Calculated results with some random noise added

Substitutional W on the In site as a nearest neighbour of Ga substituting for In in bixbyite In2O3 was studied in approximate HSE06, where its equilibrium binding energy at the host's own trapped hole's level equals 0.16 eV.

The 1NN complex of the Si_Sc substitutional defect with one N atom in place of a host O atom in cubic Sc2O3 was studied in approximate HSE06, where its depth of the 0/-2 level below the CBM equals 0.59 eV.

The 0 state of He in interstitial configuration in WS2 (P63/mmc) (bulk 2H) was studied in approximate r2SCAN, where its migration enthalpy (within the (0 0 1) plane) equals 0.28 eV.

The Al_Si-Al_Si pair in β-Si3N4 was studied in approximate HSE06, where its binding energy (Fermi level at the conduction band's bottom) equals -0.94 eV.

Al occupying one Sn site as a nearest neighbour of Al at a site normally held by Sn in rutile SnO2 (P42/mnm) was studied in approximate HSE06, where its (+1/0) level measured from the valence band maximum equals 0.57 eV.

Within approximate HSE06, the Li_Zn-V_Ga pair in InGaZnO4 (P2/m) (an ordered alloy) (remark: the host may rearrange around Li_Zn–v_Ga(+2); Li_Zn–v_Ga can rearrange into a lower defect; the host may rearrange around v_Ga(0); v_Ga can rearrange into a lower defect) is found to have a pair binding energy for a Fermi level at the valence band's top of 2.64 eV.

Substitutional Cl on the O sublattice next to a N atom occupying an O site in monoclinic ZrO2 was studied in approximate HSE06 (remark: at or just beyond a band edge in HSE06), where its position of the -1/-2 level above the VBM equals 5.15 eV.

Within approximate HSE06, the Cd_Ga substitutional defect and Mn on the Ga sublattice on neighbouring sites in wurtzite GaN is found to have a complex binding energy, Cd_Ga(-1) + Mn_Ga(+1) → Cd_Ga–Mn_Ga(0) of 0.72 eV.

Within approximate HSE06, titanium replacing a hafnium atom paired with a hydrogen atom at an interstitial site in HfSiO4 (I41/amd) is found to have a position of the +1/0 level above the VBM of 2.62 eV.

Within approximate HSE06, the Ta_Hf-Zr_Hf pair in monoclinic HfO2 (P21/c) is found to have a thermodynamic charge transition level (+1/0) from the valence band of 4.3 eV.

Within approximate HSE06, Zn at a site normally held by In and P at a site normally held by In side by side in zinc-blende InP is found to have a reaction energy gain for P_In(+2) + Zn_In(-1) → P_In–Zn_In(+1) of 0.89 eV.

Within approximate HSE06, the nearest-neighbour pair of the O monovacancy and Y on the Hf sublattice in HfZrO4 (Pc) (an ordered alloy) is found to have a binding energy (positive if they attract) (Y_Hf(-1) + v_O(+2) → Y_Hf–v_O(+1)) of 0.82 eV.

Within approximate HSE06, Cd on Ga's site next to a vacancy of P in zinc-blende GaP (F-43m) is found to have an energy of the 0/-1 transition above the valence band top of 1.31 eV.

Within approximate HSE06, the Mg_Al-V_Al pair in θ-Al2O3 (remark: Mg_Al–v_Al(+2) can rearrange into a lower defect; the host may rearrange around Mg_Al–v_Al(+2); Mg_Al–v_Al can rearrange into a lower defect; the host may rearrange around v_Al(+1)) is found to have an energy lowering upon pairing, Mg_Al(+1) + v_Al(+1) → Mg_Al–v_Al(+2) of 0.73 eV.

The Fe_Ga substitutional defect adjacent to substitutional In on the Ga site in beta-Ga2O3 (C2/m) was studied in approximate HSE06, where its binding energy of the 0 complex equals 0.19 eV.

One Sn atom in place of a host C atom in the first coordination shell of the Al-on-C substitution in C (Fd-3m) was studied in approximate HSE06, where its stabilization energy of the pair in Al_C(-1) + Sn_C(0) → Al_C–Sn_C(-1) equals -1.75 eV.

Within approximate HSE06, Ga on Si's site next to interstitial Li in diamond cubic Si is found to have a neutral binding energy of 2.34 eV.

Within approximate HSE06, one B atom in place of a host Si atom in the first coordination shell of Sc occupying one Si site in 4H-SiC is found to have a location of ε(0/-1) above the valence band edge of 1.02 eV.

Within approximate HSE06, B occupying one Ga site next to the Ga vacancy in zinc-blende GaAs (remark: B_Ga–v_Ga can rearrange into a lower defect) is found to have a transition level above valence band (0/-1) of -0.31 eV.

Ar(i)^0 in orthorhombic YF3 was studied in approximate HSE06 (remark: In r2SCAN another form that isn't compact lies up to 0.2 eV below the one that the barrier counts from), where its hopping barrier for long-range diffusion (along [0 1 0]) equals 0 eV.

As_int in charge state +3 in Y2O3 (Ia-3) (bixbyite) was studied in approximate r2SCAN, where its long-range migration barrier (in all three dimensions) equals 2.12 eV.

The interstitial Ni atom in charge state 0 in ZnSe (F-43m) (zinc-blende) was studied in approximate HSE06, where its migration energy (in all three dimensions) equals 0.47 eV.

The first-neighbour pair formed by substitutional O on the S site and one H atom in an interstitial position in bulk 2H-MoS2 was studied in approximate HSE06, where its Fermi-level-dependent binding energy at the conduction band's bottom equals 1.11 eV.

Within approximate r2SCAN meta-GGA, diffusion of interstitial vanadium in lithium tantalate (LiTaO₃) (R3c) (rhombohedral, +2 charge state, unpaired electrons: 3) is found to have an E_mig for 3D diffusion of 2.3 eV.